Rough figures, taken from calculations and perturbed at random.

At the approximate r²SCAN level, the transition level above valence band (+3/+2) for a nearest-neighbor Si_Y–N_O pair in cubic yttrium oxide (Ia-3) is 1.42 eV.
With approximate HSE, the transition level above valence band (+1/0) for La_Hf in monoclinic ordered Hf0.5Zr0.5O2 (Pc, an ordered alloy) (remark: the host may rearrange around La_Hf(+1)) is 0.64 eV.
Result for Sr on La's site next to Zr on La's site in hexagonal La2O3 (P-3m1) (remark: the host may rearrange around Sr_La–Zr_La(+1)), approximate PBE0 level, transition level above valence band (+1/0): about 0.74 eV.
For a nearest-neighbor Zn_In–Hf_In pair in bixbyite indium oxide, approximate HSE gives the transition level above valence band (+1/0) as about -0.4 eV.
With the approximate PBE0 functional, the transition level above valence band (+2/+1) for La on Ca's site next to O on F's site in CaF2 (Fm-3m) (remark: the host may rearrange around La_Ca–O_F(+2)) works out to 2.17 eV.
For a system consisting of C on Si's site next to interstitial Li in alpha-quartz SiO2 (P3221) (remark: C_Si–Li_i can rearrange into a lower defect), the approximate HSE transition level above valence band (0/-1) is about 6.51 eV.
Property: transition level above valence band (0/-1); system: a nearest-neighbor Vac_Ge–B_Ge pair in diamond-cubic germanium (Fd-3m); approximate HSE value: -0.06 eV.
Question: For In on Hf's site next to interstitial Cu in monoclinic HfO2 (P21/c) (remark: the host may rearrange around In_Hf–Cu_i(-2)), what is the transition level above valence band (0/-2) in approximate HSE? Answer: about 5.33 eV.
Modelling Mg on Al's site next to a vacancy of Al in theta-Al2O3 (C2/m) (remark: Mg_Al–v_Al can rearrange into a lower defect) with approximate r²SCAN, one finds that the transition level above valence band (-1/-2) is about 0.3 eV.
According to approximate r²SCAN, the transition level above valence band (0/-1) for a nearest-neighbor Vac_Ge–P_Ge pair in α-quartz germanium dioxide (P3_121) (remark: the host may rearrange around P_Ge–v_Ge(0); P_Ge–v_Ge can rearrange into a lower defect) equals about 2.46 eV.
The table lists the approximate PBE0 transition level above valence band (+1/0) for a nearest-neighbor N_O–F_O pair in polar orthorhombic hafnium oxide (Pca2_1) as about 2.20 eV.
For a nearest-neighbor Ge_Si–B_Si pair in 4H-silicon carbide, the approximate HSE transition level above valence band (0/-1) is 0.6 eV.
At the approximate PBE0 level, the transition level above valence band (-3/-5) for a nearest-neighbor P_Si–Hf_Si pair in β-silicon nitride (remark: some electrons of Hf_Si–P_Si(-5) may be the host's own; Hf_Si–P_Si(-5) may not be converged) is about 5.5 eV.
Based on approximate r²SCAN, the transition level above valence band (-2/-4) for a nearest-neighbor Mg_Zr–Mg_Zr pair in baddeleyite (zirconia) is estimated at 1.1 eV.
